{"formula": "SrLaNdCo₂ThS₈(100) slab", "sg": "Cm", "xc": "ML-r²SCAN", "surface energy [J/m2]": 0.71}
{"formula": "Y3Os7Si2", "sg": "R-3m", "xc": "ML-r²SCAN", "predicted band gap [eV]": 0.00}
{"formula": "LaNi₄Au₂", "sg": "I4/mcm", "case": "paired Ni-on-Au and Au-on-Ni antisites, charge: 0", "xc": "ML-r²SCAN", "energy to exchange two nearby atoms [eV]": 0.34}
{"formula": "Sr₈Ni₄AsAu₃N₄", "sg": "P4/mmm", "xc": "ML-r²SCAN", "plasma frequency [eV]": 2.99}
{"formula": "ScCu on CdTe(110)", "xc": "ML-r²SCAN", "interface energy [J/m²]": -0.52}
{"formula": "CaPt3Si2", "sg": "Imma", "case": "(130) surface", "xc": "ML-r²SCAN", "surface energy [J/m2]": 1.10}
{"formula": "Si0.3125Ge0.6875/Hg0.0625Zn0.9375Se on Ge(110)", "xc": "ML-HSE06 + SOC", "remark": "this method failed a lab check", "electron barrier from the first layer into the second [eV]": -0.04}
{"formula": "Rh", "case": "single holmium impurity atom", "xc": "ML-r²SCAN", "heat of solution from its element [eV]": -1.41}